Surrogate-model predictions

Q: What does ML-estimated r²SCAN+rVV10 give for a film of cubic NdHg (100) on cubic Pd3Sn (100)?
A: The work of separation is 3.6 J/m².

Task: estimate the ML-estimated r²SCAN+rVV10 result for a film of monoclinic TiO (001) on tetragonal Ba3SiO5 (110) (remark: this method failed a lab check: work of separation).
Answer: work of separation 2.01 J/m²

Task: estimate the ML-estimated r²SCAN+rVV10 result for a film of cubic MgPd (110) on orthorhombic Cu2SnTe3 (010).
Answer: work of separation 1.19 J/m²

Q: What does ML-estimated r²SCAN+rVV10 give for a film of tetragonal WSi2 (001) on orthorhombic TiB (101)?
A: The work of separation is 4.53 J/m².

Q: What does ML-estimated r²SCAN+rVV10 give for a film of cubic BaMoO3 (100) on tetragonal TiGa3 (112)?
A: The work of separation is 2.02 J/m².

Task: estimate the ML-estimated r²SCAN+rVV10 result for R-3m Bi(0001) on F-43m GaSb(111)A (remark: this method failed a lab check: work of separation).
Answer: work of separation 0.5 J/m²

Task: estimate the ML-estimated r²SCAN+rVV10 result for a film of orthorhombic CrB4 (100) on cubic Pt (111).
Answer: work of separation 4.51 J/m²

Task: estimate the ML-estimated r²SCAN+rVV10 result for Pnnm CaBr2(100) on R-3c TeO3(01-12).
Answer: work of separation 1.02 J/m²

Q: What does ML-estimated r²SCAN+rVV10 give for a film of orthorhombic AgCd2GaS4 (110) on cubic CaO (100)?
A: The work of separation is 0.48 J/m².

Q: What does ML-estimated r²SCAN+rVV10 give for a film of hexagonal ThIr5 (10-10) on tetragonal AgTcO4 (101) (remark: this method failed a lab check: work of separation)?
A: The work of separation is 2.77 J/m².

Q: What does ML-estimated r²SCAN+rVV10 give for a film of cubic Ti3InN (110) on orthorhombic Mo2C (010)?
A: The work of separation is 4.91 J/m².

Task: estimate the ML-estimated r²SCAN+rVV10 result for a film of monoclinic Bi2In4S9 (001) on tetragonal SnO (001).
Answer: work of separation 0.44 J/m²

Q: What does ML-estimated r²SCAN+rVV10 give for P-6m2 TaN(10-10) on Pbcn FeAl3Si2(001)?
A: The work of separation is 3.04 J/m².

Q: What does ML-estimated r²SCAN+rVV10 give for a film of rhombohedral Bi (0001) on cubic ThRh3 (111)?
A: The work of separation is 2.15 J/m².

Q: What does ML-estimated r²SCAN+rVV10 give for Pm-3m NbIr3(110) on I4/mcm Hf2Ge(112)?
A: The work of separation is 5.03 J/m².

Q: What does ML-estimated r²SCAN+rVV10 give for Ce(111) on NaTaO3(001) (orthorhombic perovskite structure) (remark: this method failed a lab check: a work of adhesion's change between two substrates)?
A: The work of separation is 1.82 J/m².